Properties predicted by machine learning for known or invented materials (not simulated directly):

Within ML-HSE06 hybrid DFT, Cr3 Cs1 Ni2 O12 Tl1 in P213 is found to have an electronic dielectric constant of 3.89.

Within ML-HSE06 hybrid DFT, Ca1 Cr2 F11 Mg1 Zn1 in P64 is found to have an electronic dielectric constant of 2.21.

Within ML-r2SCAN meta-GGA, Co1 N2 Ti1 in I-42d is found to have an electronic dielectric constant of 10.3.

B2 Se1 Te2 in P21/m was studied in ML-r2SCAN and r2SCAN+rVV10, where its electronic dielectric constant equals 8.6.

Ba2 In1 O5 Sc1 in Cmc21 was studied in ML-r2SCAN meta-GGA, where its electronic dielectric constant equals 4.08.

Within ML-r2SCAN meta-GGA, Lu2 Mg1 Te4 in Cmc21 is found to have a clamped-ion permittivity ε_∞ computed with the r2SCAN functional of 7.71.

pyroxene LiGe2VO6 was studied in ML-r2SCAN+U and HSE06, where its electronic dielectric constant equals 3.45.

Within ML-HSE06 hybrid DFT, Ca1 F1 Mg1 O4 V1 in Pc is found to have an electronic dielectric constant of 3.08.

Within ML-r2SCAN meta-GGA, Ac4Be3O9 in C2 is found to have a clamped-ion permittivity ε_∞ computed with the r2SCAN functional of 3.95.

Ba1 Co1 Nd2 S5 in P43 was studied in ML-r2SCAN meta-GGA, where its electronic dielectric constant equals 6.90.

Within ML-HSE06 hybrid DFT, Sr2LaInSe5 in Cmc21 is found to have an electronic dielectric constant of 6.14.

Within ML-HSE06 hybrid DFT, As2 K4 Li1 O8 Pu1 Rb1 in P-1 is found to have an electronic dielectric constant of 2.93.

Within ML-r2SCAN meta-GGA, Li2SrGeSe4 in I-42m is found to have an electronic dielectric constant of 5.40.

B2 O6 S1 in Cmme was studied in ML-HSE06, on the structure from r2SCAN+U, where its electronic dielectric constant equals 2.59.

Within ML-r2SCAN and HSE06, SrCaAg4F16 in P2/c is found to have an electronic dielectric constant of 2.61.

Within ML-r2SCAN meta-GGA, YZnTaO5 in P4/nmm is found to have an electronic dielectric constant of 3.97.